Approximate values from a learned model for possibly hypothetical materials.

At the ML-HSE06 level, cubic gallium lithium palladium oxide (GaLi$_3$Pd$_4$O$_{12}$) in Im$\bar{3}$, no. 204 shows a predicted E$_{gap}$ of 0.00 eV. According to ML-HSE06, NaCu3Mo2O6 in C2/m has a predicted E$_{gap}$ of 1.06 eV. At the ML-HSE06 level, triclinic MnAlTl$_4$GaBiCl$_{12}$ in P$\bar{1}$, no. 2 shows a predicted E$_{gap}$ of 2.78 eV. At the ML-HSE06 level, orthorhombic calcium copper selenide (Ca$_2$CuSe$_3$) in Immm, no. 71 shows a predicted E$_{gap}$ of 0.00 eV. According to ML-HSE06, monoclinic Np$_2$Sn$_2$GeH$_2$I$_{18}$ in P2$_1$, no. 4 has a predicted E$_{gap}$ of 1.51 eV. According to ML-HSE06, Au2MgAs8 in P-1 has a predicted E$_{gap}$ of 0.00 eV. According to ML-HSE06, FrHf8Cu2N10 in P-3m1 has a predicted E$_{gap}$ of 0.00 eV. At the ML-HSE06 level, LiBGe2C4 in Pmn21 shows a predicted E$_{gap}$ of 2.24 eV. According to ML-HSE06, triclinic C$_{13}$H$_{11}$ClN$_2$Se in P$\bar{1}$, no. 2 has a predicted E$_{gap}$ of 3.28 eV. According to ML-HSE06, monoclinic Rb$_2$In$_6$WMo$_{23}$Se$_{10}$S$_{14}$ in Pm, no. 6 has a predicted E$_{gap}$ of 0.00 eV. According to ML-HSE06, rhombohedral zinc zirconium tin nitride (Zn$_8$ZrSn$_7$N$_{16}$) in R$\bar{3}$m, no. 166 has a predicted E$_{gap}$ of 1.84 eV. At the ML-HSE06 level, rhombohedral Ga$_2$Ge$_2$SeS in R3m, no. 160 shows a predicted E$_{gap}$ of 1.16 eV. According to ML-HSE06, orthorhombic BaTa$_2$Si$_4$O$_{14}$ in Cmm2, no. 35 has a predicted E$_{gap}$ of 5.70 eV. According to ML-HSE06, monoclinic manganese tin selenide (MnSn$_5$Se$_6$) in C2/m, no. 12 has a predicted E$_{gap}$ of 0.12 eV. According to ML-GW (G0W0 from r2SCAN), monoclinic Ca$_3$Ge$_2$O$_7$ in P2$_1$/c, no. 14 has a predicted E$_{gap}$ of 6.44 eV. At the ML-HSE06 level, tetragonal K$_{12}$Tl$_3$Ni$_2$SbTe$_8$ in I4/m, no. 87 shows a predicted E$_{gap}$ of 1.52 eV.